Estimated by a model fitted to DFT

ML-predicted r2SCAN+rVV10 gives F-43m ZnSe(110) on I4/mmm Na2HgO2(110) an interface separation energy of 0.39 J/m^2.

ML-predicted r2SCAN+rVV10 gives ZrTe₅(010) (Cmcm) on top of PtSb(101̄0) (P6₃/mmc) an interface separation energy of 0.26 J/m^2.

ML-predicted r2SCAN+rVV10 gives AuSn(101̄0) (P6₃/mmc) on top of Li₃As(0001) (P6₃/mmc) (remark: this method failed a lab check: work of separation) an interface separation energy of 0.92 J/m^2.

ML-predicted r2SCAN+rVV10 gives ScGe₂(010) (Cmcm) on top of HfMo₂(110) (Fd3̄m) an interface separation energy of 4.33 J/m^2.

ML-predicted r2SCAN+rVV10 gives Mg₂SiO₄(101) (Pnma) on top of Ba₂ZnN₂(001) (I4/mmm) an interface separation energy of 1.73 J/m^2.

ML-predicted r2SCAN+rVV10 gives Pm-3m TaIr3(100) on C2/m CoGe(100) an interface separation energy of 4.32 J/m^2.

ML-predicted r2SCAN+rVV10 predicts that Ti₂O(0001) (P3̄m1) on top of CaPtO₃(110) (Cmcm) (remark: this method failed a lab check: work of separation) has an interface separation energy of 7.74 J/m^2.

ML-predicted r2SCAN+rVV10 gives RhTe(101̄0) (P6₃/mmc) on top of CuAl₂(211) (I4/mcm) an interface separation energy of 1.84 J/m^2.